Machine-learning estimates, not calculations

ML-predicted HSE06 run on α-quartz SiO2, tin dopant on a silicon site adjacent to a vanadium interstitial defect finished: binding energy (positive if they attract) (Sn_Si(0) + vanadium_i(0) → Sn_Si–vanadium_i(0)) = 1.91 eV
surrogate HSE06 run on 4H-SiC, nearest-neighbour pair of an extra K atom between lattice sites and an extra C atom between lattice sites finished: binding energy (positive if they attract) (C_i(+2) + K_i(+1) → C_i–K_i(+3)) = -0.68 eV
ML-HSE06 run on SiGe, ordered as zinc blende (the real alloy is random), vacant Ge site with N substituting for Si as its nearest neighbour finished: neutral binding energy = 1.68 eV
ML-predicted HSE06 run on tetragonal rutile SnO2, C atom occupying a Sn site beside an As atom occupying a Sn site finished: binding energy, neutral complex from neutral partners = 0.6 eV
ML-HSE06 run on B4 ZnO, La on Zn's site next to S on O's site finished: reaction energy gain for La_Zn(+1) + S_O(0) → La_Zn–S_O(+1) = -0.16 eV
surrogate HSE06 run on monoclinic ZrO2 (space group P21/c), complex of substitutional N on the O sublattice and Zr on the O site finished: binding energy (positive if they attract) (N_O(-1) + Zr_O(-1) → N_O–Zr_O(-2)) = 0.23 eV
ML-estimated HSE06 run on monoclinic HfO2, Cu on the Hf sublattice directly beside Si substituting for Hf finished: charge-conserving binding energy for Cu_Hf(-3) + Si_Hf(0) → Cu_Hf–Si_Hf(-3) = 1.02 eV
surrogate HSE06 run on zinc-blende BAs, Sc_B-V_As pair finished: complex binding energy, Sc_B(0) + v_As(+1) → Sc_B–v_As(+1) = 1.68 eV
estimated HSE06 run on α-SnO (space group P4/nmm), F_i defect with Si at a site normally held by Sn as its nearest neighbour finished: association energy for Si_Sn(0) + F_i(+1) → Si_Sn–F_i(+1) = 0.45 eV
estimated HSE06 run on diamond-cubic Ge (space group Fd-3m), single In atom replacing Ge paired with the Cr interstitial at nearest-neighbour distance finished: binding energy when E_F lies at mid-gap = 0.55 eV
estimated HSE06 run on 2H-MoS2 (space group P63/mmc), first-neighbour pair formed by one Be atom in place of a host Mo atom and Ta substituting for Mo finished: complex binding energy for total charge 0 = 0.46 eV
ML-HSE06 run on wurtzite GaN, S in place of one N atom beside a F_N substitution finished: defect-pair binding energy for F_N(+2) + S_N(+1) → F_N–S_N(+3) = -0.79 eV